# Values estimated by a neural network for known or invented materials

When Ti5CsTe8 (space group C2/m) is calculated with ML-r²SCAN+rVV10, the maximum ρλ over the transport axes is 249 ×10⁻¹⁶ Ω m².

We ran ML-r²SCAN on Pd2ZrPa2 (space group Pccm) and found that its maximum ρλ over the transport axes is 22.4 ×10⁻¹⁶ Ω m².

When Co2NbGa (space group I4/mmm) is calculated with ML-r²SCAN, the maximum ρλ over the transport axes is 35.9 ×10⁻¹⁶ Ω m².

When Zn2Mg4Ca2Sr12Ge (space group Pm) is calculated with ML-r²SCAN, the maximum ρλ over the transport axes is 66 ×10⁻¹⁶ Ω m².

We ran ML-r²SCAN on Au4PdSc (space group C2/m) and found that its maximum ρλ over the transport axes is 16.7 ×10⁻¹⁶ Ω m².

We ran ML-r²SCAN on Pd6ZrSc5 (space group Immm) and found that its maximum ρλ over the transport axes is 10.5 ×10⁻¹⁶ Ω m².

When Mn2CaP2 (space group I4/mmm) is calculated with ML-r²SCAN, the maximum ρλ over the transport axes is 93 ×10⁻¹⁶ Ω m².

When Pt2NiHo (space group Imm2) is calculated with ML-r²SCAN, the maximum ρλ over the transport axes is 23.0 ×10⁻¹⁶ Ω m².

We ran ML-r²SCAN on Ru13Ge2 (space group P-1) and found that its maximum ρλ over the transport axes is 17.8 ×10⁻¹⁶ Ω m².

We ran ML-r²SCAN on La2Ru4Al3As (space group P-4m2) and found that its maximum ρλ over the transport axes is 39.1 ×10⁻¹⁶ Ω m².

We ran ML-r²SCAN on Rh3Ti2Mg2 (space group R-3m) and found that its maximum ρλ over the transport axes is 17.3 ×10⁻¹⁶ Ω m².

When Cu5Zn2Al (space group I4/mmm) is calculated with ML-r²SCAN, the maximum ρλ over the transport axes is 8.5 ×10⁻¹⁶ Ω m².

We ran ML-r²SCAN on MgRhSrAs2 (space group I-4m2) and found that its maximum ρλ over the transport axes is 25.6 ×10⁻¹⁶ Ω m².

When Sn4GaPt (space group I4mm) is calculated with ML-r²SCAN, the maximum ρλ over the transport axes is 20.2 ×10⁻¹⁶ Ω m².

We ran ML-r²SCAN on Mg4Ag6Ba (space group P-6) and found that its maximum ρλ over the transport axes is 19.1 ×10⁻¹⁶ Ω m².

When TaLiTe4 (space group P2/m) is calculated with ML-r²SCAN+rVV10, the maximum ρλ over the transport axes is 154 ×10⁻¹⁶ Ω m².

We ran ML-r²SCAN on Ir3NbY2Ge4 (space group P-4m2) and found that its maximum ρλ over the transport axes is 45.5 ×10⁻¹⁶ Ω m².

We ran ML-r²SCAN on Ga4Hf5Er5Sb2 (space group P-1) and found that its maximum ρλ over the transport axes is 44.0 ×10⁻¹⁶ Ω m².

We ran ML-r²SCAN on SnCu3Ca2 (space group Fmmm) and found that its maximum ρλ over the transport axes is 31.0 ×10⁻¹⁶ Ω m².

When Ti12P2C3N5 (space group P-3m1) is calculated with ML-r²SCAN, the maximum ρλ over the transport axes is 31.6 ×10⁻¹⁶ Ω m².

We ran ML-r²SCAN on Al6InCu6 (space group Immm) and found that its maximum ρλ over the transport axes is 14.8 ×10⁻¹⁶ Ω m².

We ran ML-r²SCAN on Ca6MgIn3 (space group P21/m) and found that its maximum ρλ over the transport axes is 79 ×10⁻¹⁶ Ω m².

We ran ML-r²SCAN+rVV10 on AgCu2AlTe4 (space group I-42m) and found that its maximum ρλ over the transport axes is 22.3 ×10⁻¹⁶ Ω m².

When Al2Pd2Si (space group Pmmn) is calculated with ML-r²SCAN, the maximum ρλ over the transport axes is 21.7 ×10⁻¹⁶ Ω m².